Learned estimates of DFT results for known or invented materials (not simulated directly):

formula & space group & functional & result \\
\hline
monoclinic IrSeI & P2$_1$ & ML-r2SCAN+rVV10 shifted to the HSE06 gap & direct absorption edge (α = 1 μm⁻¹) 1.77 eV \\
CsRbSb2I8 & R-3 & ML-r2SCAN+rVV10 & cohesive energy per atom 2.40 eV/atom \\
tetragonal RhSbAs$_2$ & I$\bar{4}$2d & ML-r2SCAN+rVV10 & vib. free energy (100 K) 26.7 meV atom⁻¹ \\
orthorhombic Zr$_3$WSc$_2$B$_4$ & Amm2 & ML-r2SCAN meta-GGA & imaginary dielectric function ε$_2$ (interband only) at 5 eV 9.5 \\